Crystal, Symmetry, Method, vib. free energy (298 K) [meV/atom]
GeTe₂, "Cm, no. 8", ML-r2SCAN+rVV10, -63
Ta2S5, Immm, ML-r2SCAN+rVV10, 3
ordered Mg₀.₅Cd₀.₅CrIrO₄, "I4₁/a, no. 88", ML-DFT-r2SCAN, 46
Ba(BH₄)₂, "Pbcn, no. 60", ML-DFT-r2SCAN, 176
Ba2CaSb2, P-3m1, ML-r2SCAN+rVV10, -69
LaVO₃, "P-1, no. 2", ML-r2SCAN+U, 31
As₂Mn₃O₁₁, "P-1, no. 2", ML-r2SCAN+rVV10, 60
Gd3ScO6, Cmc21, ML-DFT-r2SCAN, 26
V₂CrGe₂AsO₁₂, "P-43m, no. 215", ML-r2SCAN+U, 63
Zr₂UTl₂Te₂Se₄, "C2/m, no. 12", ML-r2SCAN+rVV10, -62
N₆H₆Li₂O₆, "C2/m, no. 12", ML-r2SCAN+rVV10, 139
ordered YInTe₁.₅Se₀.₅, "R3m, no. 160", ML-r2SCAN+rVV10, -69
Pb₁₅SiO₁₇, "Pmm2, no. 25", ML-r2SCAN+rVV10, -7
Th₂Sc₅U₃Te₁₅, "P4mm, no. 99", ML-DFT-r2SCAN, -56
ordered ZnAg₂Sn₀.₅Ge₀.₅S₄, "I-4, no. 82", ML-DFT-r2SCAN, -28
GeSe, "Cmc2₁, no. 36", ML-r2SCAN+rVV10, -40
LaRh₃B₂, "P6/mmm, no. 191", ML-DFT-r2SCAN, -2
Cr4Sr2O9, C2/m, ML-r2SCAN+U, 42
LiYF4, P4/nbm, ML-DFT-r2SCAN, 25
CaAl(BO₃)F₂, "P-62c, no. 190", ML-DFT-r2SCAN, 66
GdCrTi₂O₆, "P1, no. 1", ML-r2SCAN+U, 42
Ba₂LuO₅, "P-1, no. 2", ML-DFT-r2SCAN, 1
V₄Ni₂IrPdO₁₆, "P-3m1, no. 164", ML-r2SCAN+U, 49
CaAuGe, "P6₃mc, no. 186", ML-DFT-r2SCAN, -47
ScAl3C3, R3m, ML-DFT-r2SCAN, 68
ScP₃O₉, "C2/c, no. 15", ML-DFT-r2SCAN, 79
Ag₄SiP₁₀, "R3m, no. 160", ML-DFT-r2SCAN, 3
BeAl₂SeS₃, "P1, no. 1", ML-DFT-r2SCAN, 25
In₂GeS, "I-42d, no. 122", ML-DFT-r2SCAN, -36
La₇Zr₃PO₁₉, "P2₁, no. 4", ML-DFT-r2SCAN, 29
PrLuO₃ perovskite, -, ML-DFT-r2SCAN, 16
LiLaCdTeO6, R3, ML-DFT-r2SCAN, 31